Learned estimates of DFT results (not simulated directly)

At the ML-DFT (r2SCAN) level, Li on CdS(10-10) shows an interface energy of -4.43 J/m².

At the ML-DFT (r2SCAN) level, Nb3Au on CdS(0001) shows an interface energy of -0.04 J/m².

At the ML-DFT (r2SCAN) level, YGe on Ga2AsSb(110) shows an interface energy of -0.13 J/m².

At the ML-DFT (r2SCAN) level, Ba on InGaP2(110) shows an interface energy of -1.93 J/m².

According to ML-DFT (r2SCAN), IrSn on AlN(000-1) has an interface energy of 2.15 J/m².

At the ML-DFT (r2SCAN) level, PtGe2 on GaN(000-1) shows an interface energy of 1.42 J/m².

According to ML-DFT (r2SCAN), Y2In on InGaAs2(001) has an interface energy of -1.77 J/m².

At the ML-DFT (r2SCAN) level, Pd3Sn on AlAs(001) shows an interface energy of 0.54 J/m².

According to ML-DFT (r2SCAN), YSi on diamond(001) has an interface energy of 3.69 J/m².

According to ML-DFT (r2SCAN), NbIr on AlGaAs2(001) has an interface energy of 1.01 J/m².

At the ML-DFT (r2SCAN) level, YRh5 on AlGaN2(10-10) shows an interface energy of 0.60 J/m².

At the ML-DFT (r2SCAN) level, PdH on InGaAs2(001) shows an interface energy of 0.14 J/m².

At the ML-DFT (r2SCAN) level, NbGa3 on GaSb(001) shows an interface energy of 1.12 J/m².

At the ML-DFT (r2SCAN) level, AgZn on CdS(0001) shows an interface energy of 0.32 J/m².

At the ML-DFT (r2SCAN) level, LaH2 on GaSb(001) shows an interface energy of -0.62 J/m².

According to ML-DFT (r2SCAN), WB2 on AlN(10-10) has an interface energy of 2.42 J/m².

At the ML-DFT (r2SCAN) level, ZrNi on CdTe(001) shows an interface energy of 0.23 J/m².

At the ML-DFT (r2SCAN) level, YS on ZnTe(001) shows an interface energy of -0.24 J/m².

According to ML-DFT (r2SCAN), Rh on 4H-SiC(000-1) has an interface energy of -0.51 J/m².

According to ML-DFT (r2SCAN), TiCr2 on InGaAs2(110) has an interface energy of 0.40 J/m².

According to ML-DFT (r2SCAN), Hf2Ga3 on AlGaN2(000-1) has an interface energy of 0.43 J/m².

At the ML-DFT (r2SCAN) level, Ni4B3 on BeTe(001) shows an interface energy of 1.52 J/m².

At the ML-DFT (r2SCAN) level, Ni3Sb on AlN(000-1) shows an interface energy of 1.99 J/m².

According to ML-DFT (r2SCAN), RhGe on CdSe(10-10) has an interface energy of 1.11 J/m².